Approximate values from a learned model (not calculations).

ML-r2SCAN gives Au2HfIn12Pd17 (P-3m1, trigonal) an electrical resistivity at 300 K of 19.5 μΩ-cm. ML-r2SCAN predicts that the (114) surface of Ca4RhSr (Immm, orthorhombic) has a vacuum work function of 2.70 eV. ML-r2SCAN predicts that As2In2Sr3 (C2/m, monoclinic) has a B0 of 35.8 GPa. ML-r2SCAN predicts that CoHfRh2 (P4/mmm, tetragonal) has a plasma frequency of 4.76 eV. ML-r2SCAN+rVV10 gives single-layer InSe supported on Cd (10-10) an ideal work of separation (unrelaxed) of 0.34 J/m2. ML-r2SCAN+rVV10 predicts that Na(110) on ZnGa2O4(001) (spinel structure) (remark: this method failed a lab check) has a work of separation of 1.13 J/m2. ML-r2SCAN gives the (010) surface of Ge6Mg2W (C222, orthorhombic) a vacuum work function of 4.03 eV. ML-r2SCAN+rVV10 gives Au3FrRb2Sb2 (R-3m, rhombohedral) a conduction-band effective mass of 0.270 m_0. ML-r2SCAN+rVV10 gives a-La0.92Al0.08OxNy (N/(N+O) = 0.32) (remark: a learned potential made the glass) a per-atom formation energy of -2.84 eV atom⁻¹. ML-r2SCAN gives the (100) surface of Ga2S3 (Cmc21, orthorhombic) (from the bulk band edges) an ionization energy of 6.56 eV. ML-r2SCAN with HSE06 band edges predicts that Yb3Ge5 on ZnO(000-1) (remark: this method failed a lab check) has an n-type SBH of 0.04 eV. ML-r2SCAN+rVV10 predicts that I29Li14RbZn7 (Fd-3m, cubic) has a mh of 1.61 m_0.